Hf2PtS4 (#12) by ML-r2SCAN meta-GGA -> elastic tensor component C11 119 GPa
CaIrMo2 (#123) by ML-r2SCAN meta-GGA -> elastic tensor component C11 278 GPa
Ta3V2 (#166) by ML-r2SCAN meta-GGA -> elastic tensor component C11 267 GPa
Ti3CoC (#63) by ML-r2SCAN meta-GGA -> elastic tensor component C11 300 GPa
Si4Bi9Pt9 (#65) by ML-r2SCAN meta-GGA -> elastic tensor component C11 146 GPa
Mn3F10 (#2) by ML-r2SCAN+U -> elastic tensor component C11 49 GPa
Ag2AlF5 (Immm) by ML-r2SCAN meta-GGA -> elastic tensor component C11 162 GPa
CsGaS3 (#14) by ML-r2SCAN+rVV10 -> elastic tensor component C11 31 GPa
La2HfGeO7 (I41/a) by ML-r2SCAN meta-GGA -> elastic tensor component C11 259 GPa
Sc2TiFePd14Au2 (#229) by ML-r2SCAN meta-GGA -> elastic tensor component C11 221 GPa
CoPd8 (#139) by ML-r2SCAN meta-GGA -> elastic tensor component C11 289 GPa
SrPdSn (#187) by ML-r2SCAN meta-GGA -> elastic tensor component C11 108 GPa
Tm2CaSe4 (#227) by ML-r2SCAN+rVV10 -> elastic tensor component C11 62 GPa
Co5PdS8 (#216) by ML-r2SCAN meta-GGA -> elastic tensor component C11 163 GPa
RuSeS (#198) by ML-r2SCAN meta-GGA -> elastic tensor component C11 358 GPa
Cs3Rh(PO4)2 (#11) by ML-r2SCAN+U -> elastic tensor component C11 76 GPa
Y10Si7 (#162) by ML-r2SCAN meta-GGA -> elastic tensor component C11 146 GPa
(Sb8H14Te2)As2 (#2) by ML-r2SCAN+rVV10 -> elastic tensor component C11 26 GPa
Ti5GeSi2 (#140) by ML-r2SCAN meta-GGA -> elastic tensor component C11 294 GPa
Mg3BiSb (#2) by ML-r2SCAN+rVV10 -> elastic tensor component C11 57 GPa
Ba10In8Te7SeO14 (#44) by ML-r2SCAN+rVV10 and r2SCAN -> elastic tensor component C11 94 GPa
Y3IrO (#63) by ML-r2SCAN meta-GGA -> elastic tensor component C11 155 GPa
Ba2SrV2O8 (R3m) by ML-r2SCAN meta-GGA -> elastic tensor component C11 120 GPa
SrAg2TlFe (#44) by ML-r2SCAN meta-GGA -> elastic tensor component C11 79 GPa